Estimated by a model fitted to DFT

{"formula": "LuIr2 (110)/SnSe (100) [Pnma]", "xc": "ML-r²SCAN+rVV10", "remark": "this method failed a lab check: work of separation", "work of separation [J/m²]": 2.32}
{"formula": "Pa-3 MgTe2(110) on Pm-3m SrZrO3(110)", "xc": "ML-r²SCAN+rVV10", "work of separation [J/m²]": 0.94}
{"formula": "hexagonal ZnS (0001)B/BaF2 (111)", "xc": "ML-r²SCAN+rVV10", "work of separation [J/m²]": 0.37}
{"formula": "cubic BN (110)/Ge2ON2 (010)", "xc": "ML-r²SCAN+rVV10", "work of separation [J/m²]": 1.29}
{"formula": "Fm-3m KCl(100) on P63/mmc K3Bi(0001)", "xc": "ML-r²SCAN+rVV10", "work of separation [J/m²]": 0.24}
{"formula": "TaN (11-20) [P-62m]/Mg2PN3 (100)", "xc": "ML-r²SCAN+rVV10", "remark": "this method failed a lab check: work of separation", "work of separation [J/m²]": 0.94}
{"formula": "cubic PbTiO3 (110)/BaWO4 (001)", "xc": "ML-r²SCAN+rVV10", "work of separation [J/m²]": 0.75}
{"formula": "NbTe4 (100)/Ta4N5 (100)", "xc": "ML-r²SCAN+rVV10", "work of separation [J/m²]": 1.42}